Predictions of a model fitted to DFT for real and hypothetical materials.

[ML-HSE06] Be₅In₅Ag₅Te₉Se₆ (P1̄): estimated electronic band gap = 1.6 eV
[ML-r2SCAN] Ca₄ZnGaNi₂Pd₂ (Imm2): G-modulus = 27 GPa
[ML-r2SCAN+U] CrMo₂O₉ (101̄0) surface (P6₃/m): VBM depth below vacuum = 8.8 eV
[ML-r2SCAN] Ba₂ScPd₇P₃ (I4̄m2): ωp = 2.9 eV